Surrogate-model predictions

[ML-HSE] tetragonal SrTiO3 [I4/mcm], C on O's site next to Sb on Sr's site (remark: shallow levels aren't counted): (1−/1+) thermodynamic transition level below the conduction band edge = 0.53 eV
[estimated HSE] 4H-SiC, fluorine at an interstitial site adjacent to potassium at an interstitial site (F_i–K_i) (remark: shallow levels aren't counted): (0/2+) thermodynamic transition level below the conduction band edge = 2.59 eV
[ML-predicted HSE] GaN, sodium replacing gallium adjacent to zinc replacing gallium (Na_Ga–Zn_Ga) (remark: shallow levels aren't counted): (1−/0) thermodynamic transition level below the conduction band edge = 2.37 eV
[ML-predicted HSE] h-BN, nitrogen vacancy adjacent to vanadium at an interstitial site (remark: shallow levels aren't counted): (1+/2+) thermodynamic transition level below the conduction band edge = 4.59 eV